Estimates, from a fitted model

# ML-estimated band gap [eV]; ML-estimated total thermal conductivity [W/(cm K)]; ML-estimated volume per atom [Å³]
CdK₂S₂O₆ [R3̄m] is 5.4, 0.0147, 15.45
Na0.96Sr0.05Ge1.95Ga0.04N3 is 3.4, 0.101, 12.51
CrPSe₀.₇₅S₂.₂₅ is 1.2, 0.0333, 20.1
BaSiAg₁₈Sn₂Se₁₆ is 1.2, 0.00207, 23.7
SiAg₂Se₃ is 1.9, 0.00216, 24.0
RbHgBr3 is 3.0, 0.00382, 34.9
Nd₂Ti₀.₀₁Hf₀.₉₉S₅ is 1.5, 0.0136, 20.9
CrCoSrO₄ [Pnma] is 1.5, 0.0220, 12.76
ScPSe3 is 1.6, 0.0356, 24.4
NiCuAs₄C₄ is 1.7, 0.072, 21.3
KNa2Si12B2.97La0.03O30 is 7.3, 0.0221, 12.50
Mn₂Sr₂K₃Cs₆Sb₇ is 0.63, 0.0062, 40.4
CsAs(TeO4)2 is 3.2, 0.0180, 15.77
In₃Si₂Bi₃S₁₃ is 2.0, 0.0071, 23.7
Mo₂CuCaO₈ is 2.2, 0.0221, 13.65
MnH₈S₄O₂Cl₂ is 3.3, 0.0131, 14.38
MnTa₂CsS₁₀ is 1.6, 0.0116, 24.8
Rb2Sn0.93In0.07I5.91 is 1.3, 0.00412, 42.9
CoSn₃P₃ [P2₁] is 0.50, 0.0354, 19.90
Fe₂SiSn₂Se₈ is 1.2, 0.0146, 24.5
Cd₃BaGeAs₄ is 0.72, 0.0099, 25.9
Ce₃NiGaS₆.₉₆Te₀.₀₄ is 1.6, 0.0132, 22.0
TaSe₂Br₆ [P1̄] is 1.9, 0.0079, 31.6
Cd₄GeS₅.₈₂Se₀.₁₈Co₀.₀₀₅ is 2.5, 0.0163, 23.7
K₂BaTa₁.₈V₀.₂Se₁₁ is 1.4, 0.0055, 28.9
Cu₂.₁Zn₁.₀₂Ge₀.₇₇Si₀.₂Se₃.₆S₀.₄ is 1.6, 0.0171, 21.3
Ta3VSe6 is 0.11, 0.0203, 19.74
NaIn₂.₈Al₀.₂Se₅ is 2.2, 0.0115, 28.4
Ag₇Zn₃Nd₃Rb₄S₁₃ is 2.3, 0.0055, 23.6
Cd₀.₁₁Ga₀.₈₉Sb₀.₉₅Te₀.₀₅ is 0.71, 0.062, 29.1
BiH15N5F3 is 4.3, 0.0154, 9.02
TiP₂H₆O₁₀ is 4.2, 0.0204, 10.13